# A fitted model's guesses for known or invented materials (not first-principles results)

- In₀.₅₆₂₅Ga₀.₄₃₇₅As₀.₀₆₂₅Sb₀.₉₃₇₅/Ga₀.₀₆₂₅Al₀.₉₃₇₅Sb heterojunction, strained to AlSb (001): ML-HSE06 + SOC (remark: this method failed a lab check) valence band step from Al₀.₉₃₇₅Ga₀.₀₆₂₅Sb to In₀.₅₆₂₅Ga₀.₄₃₇₅As₀.₀₆₂₅Sb₀.₉₃₇₅ 0.53 eV
- Sr4Mg3In (P4/mmm): ML-r2SCAN estimated band-gap energy 0.00 eV
- Ba₀.₅Pb₀.₅Zr₀.₂₅Ti₀.₇₅O₃/Pb₀.₅Ba₀.₅SnO₃ heterojunction, strained to KTaO₃ (001): an ML model of a dielectric-dependent hybrid + SOC (remark: this method failed a lab check) valence band step from Ba₀.₅Pb₀.₅SnO₃ to Ba₀.₅Pb₀.₅Zr₀.₂₅Ti₀.₇₅O₃ 0.53 eV
- amorphous lanthanum silicon oxide (La₀.₅₇Si₀.₄₃O₁.₇₁₅): ML-r2SCAN (remark: a learned potential made the glass) estimated energy gap including band tails 4.47 eV
- CRuY₂Zn (P4/mmm): ML-r2SCAN plasma energy ħω_p 3.72 eV
- O₈Os₂Sr (C2/m): ML-r2SCAN+rVV10 bulk modulus 26.6 GPa
- SiGe (110)–Gd interface: ML-r2SCAN with HSE06 band edges (remark: this method failed a lab check; 4f levels left out) n-type barrier height 0.60 eV
- P-3m1 Rb2PtC2(11-20) on P4/nmm LiOH(001): ML-r2SCAN+rVV10 (remark: this method failed a lab check) ideal work of separation (W_sep) 0.37 J/m^2